* Cs2Rb4Ti2S6O (space group P1): ML-r2SCAN+rVV10 estimated bandgap energy 2.47 eV